compound; functional; remark; per-atom formation energy [eV/atom]
amorphous Si57N21Al12Y10 oxynitride with 20% N; ML-r2SCAN+rVV10; a learned potential made the glass; -2.49
amorphous N₈₅Ta₁₅; ML-r2SCAN; a learned potential made the glass; -0.66
amorphous Si₀.₄₉B₀.₂₃La₀.₂₁Ge₀.₀₇O₁.₄₁N₀.₂₅; ML-r2SCAN+rVV10; a learned potential made the glass; -2.68
amorphous Se₄₅Ge₄₃Te₁₂; ML-r2SCAN+rVV10; a learned potential made the glass; -0.11
amorphous Zn oxynitride with 49% N; ML-r2SCAN+rVV10; a learned potential made the glass; -0.77
amorphous SiO₂-Al₂O₃-B₂O₃ (molar ratio 83:12.9:4.1); ML-r2SCAN+rVV10; a learned potential made the glass; -2.96
amorphous Al₂O₃-WO₃-P₂O₅-SiO₂ (molar ratio 42.3:49.6:3.6:4.4); ML-r2SCAN+rVV10; a learned potential made the glass; -2.72
amorphous Se₆₂Te₃₀Ti₈; ML-r2SCAN+rVV10; a learned potential made the glass; -0.07
amorphous Al₂O₃-TeO₂ (molar ratio 63.9:36.1); ML-r2SCAN+rVV10; a learned potential made the glass; -2.69
amorphous Si63Ba16P15Al6 oxide; ML-r2SCAN+rVV10; a learned potential made the glass; -2.97
amorphous K26Ga10Se64; ML-r2SCAN+rVV10; a learned potential made the glass; -0.53
amorphous Fe₇₅B₂₀Ge₃Nb₂; ML-r2SCAN; a learned potential made the glass; 0.03